A fitted model's guesses for known or invented materials (not simulated directly)

InFeO₃ (No. 194), oxygen vacancy migration, ion charge: -2, path: the easiest | ML-HSE06 on a learned potential's paths | migration barrier: 1.1 eV
RbScZr₂O₆ (No. 162), diffusion of interstitial scandium, ion charge: 2, path: the easiest | ML-HSE06 on a learned potential's paths | migration barrier: 1.9 eV
Ca₃SnO (No. 221), calcium vacancy migration, ion charge: 2, path: the easiest | ML-r2SCAN on a learned potential's paths | migration barrier: 0.8 eV
AsSn₂ (No. 140), arsenic vacancy migration, path: the easiest | ML-r2SCAN on a learned potential's paths | migration barrier: 0.7 eV
calcium difluoride (No. 136), calcium vacancy migration, ion charge: 2, path: the easiest | ML-HSE06 on a learned potential's paths | migration barrier: 1.2 eV
RbErHgTe₃ (No. 63), diffusion of interstitial tellurium, path: the easiest | ML-r2SCAN+rVV10 on a learned potential's paths | migration barrier: 0.3 eV
RaGeO₃ (No. 19), radium vacancy migration, ion charge: 2, path: the easiest | ML-r2SCAN on a learned potential's paths | migration barrier: 0.9 eV
BaLa₂Ag₄ (No. 71), diffusion of interstitial silver, path: the easiest | ML-r2SCAN on a learned potential's paths | migration barrier: 0.3 eV
Mg16VAl12 (R3m), V migration by the vacancy mechanism, path: the easiest | ML-r2SCAN on a learned potential's paths | migration barrier: 1.8 eV
SrCO₃·H₂O (No. 63), oxygen vacancy migration, ion charge: -2, path: the easiest | ML-HSE06 on a learned potential's paths | migration barrier: 0.6 eV
KAcTe2 (I41/amd), Te migration by the interstitial mechanism, path: the easiest | ML-r2SCAN on a learned potential's paths | migration barrier: 0.2 eV
β-K2SO4-type dipotassium selenate, potassium vacancy migration, ion charge: 3, path: the easiest | ML-r2SCAN on a learned potential's paths | migration barrier: 0.5 eV
silver tetrathioarsenate (No. 218), silver vacancy migration, ion charge: 1, path: the easiest | ML-r2SCAN on a learned potential's paths | migration barrier: 0.2 eV
Gd₆MoO₁₂ (No. 148), gadolinium vacancy migration, ion charge: 3, path: the easiest | ML-r2SCAN on a learned potential's paths | migration barrier: 2.4 eV
Ag2MgSiS4 (Pmn21), Ag migration by the interstitial mechanism, charge: 1, path: the easiest | ML-r2SCAN on a learned potential's paths | migration barrier: 0.1 eV
K₆SbO₅Br (No. 5), diffusion of interstitial potassium, ion charge: 2, path: the easiest | ML-r2SCAN on a learned potential's paths | migration barrier: 0.3 eV
NiPdF₆ (No. 148), palladium vacancy migration, ion charge: 1, path: the easiest | ML-r2SCAN+U on a learned potential's paths | migration barrier: 2.4 eV
indium orthoniobate (No. 12), indium vacancy migration, ion charge: 3, path: the easiest | ML-r2SCAN on a learned potential's paths | migration barrier: 1.6 eV
W₂Si₃O₁₂ (No. 1), silicon vacancy migration, ion charge: 2, path: the easiest | ML-HSE06 on a learned potential's paths | migration barrier: 2.3 eV
Ag₂InSbO₆ (No. 74), oxygen vacancy migration, ion charge: -2, path: the easiest | ML-r2SCAN+U on a learned potential's paths | migration barrier: 0.9 eV
NaFeVS3 (P21/m), V migration by the vacancy mechanism, charge: 1, path: the easiest | ML-r2SCAN on a learned potential's paths | migration barrier: 1.2 eV
Ba₃Ti₂O₇ (No. 139), diffusion of interstitial barium, ion charge: 2, path: the easiest | ML-r2SCAN on a learned potential's paths | migration barrier: 0.9 eV
Cu2TiS3 (Cc), Cu migration by the vacancy mechanism, charge: 2, path: the easiest | ML-HSE06 on a learned potential's paths | migration barrier: 0.6 eV
Pb₃Se₄ (No. 148), selenium vacancy migration, path: the easiest | ML-r2SCAN on a learned potential's paths | migration barrier: 0.8 eV
Zr₂P₂S (No. 166), diffusion of interstitial zirconium, ion charge: 3, path: the easiest | ML-r2SCAN+rVV10 on a learned potential's paths | migration barrier: 1.6 eV
MgO (P1), O migration by the interstitial mechanism, path: the easiest | ML-HSE06 on a learned potential's paths | migration barrier: 0.8 eV
Ca₅Cu₄S₇ (No. 164), diffusion of interstitial calcium, ion charge: 2, path: the easiest | ML-HSE06 on a learned potential's paths | migration barrier: 1.1 eV
ZrRuSi (P-62m), Si migration by the vacancy mechanism, path: the easiest | ML-r2SCAN on a learned potential's paths | migration barrier: 2.2 eV
GdHf₆TaO₁₆ (No. 1), oxygen vacancy migration, ion charge: -2, path: the easiest | ML-r2SCAN on a learned potential's paths | migration barrier: 0.7 eV
Mn₂HfSe₄ (No. 12), hafnium vacancy migration, ion charge: 1, path: the easiest | ML-HSE06 on a learned potential's paths | migration barrier: 1.3 eV
Mg₂OTe (No. 122), diffusion of interstitial magnesium, ion charge: 2, path: the easiest | ML-HSE06 on a learned potential's paths | migration barrier: 0.7 eV
WPd₂Pt (No. 99), diffusion of interstitial tungsten, path: the easiest | ML-r2SCAN on a learned potential's paths | migration barrier: 1.0 eV